Machine-learning estimates, not calculations

{"formula": "ZrO2", "sg": "P42/nmc", "case": "vacancy-mediated Be diffusion, tetragonal, on Zr's site, paired with a vacancy of Zr, charge -6", "xc": "ML-predicted HSE06", "diffusion barrier [eV]": 2.28}
{"formula": "SiC", "sg": "P63mc", "case": "As migration by the vacancy mechanism, 4H, on Si's site, paired with a vacancy of Si, charge 0", "xc": "surrogate HSE06", "migration energy [eV]": 5.11}
{"formula": "zinc-blende ZnS", "case": "Al interstitial with charge +1", "xc": "ML-predicted HSE06", "kinetic barrier to long-range diffusion [eV]": 1.01}
{"formula": "TiN", "sg": "Fm-3m", "case": "vacancy-mediated Co_N (V_N partner), rock-salt", "xc": "ML-estimated r2SCAN", "kinetic barrier to long-range diffusion [eV]": 3.43}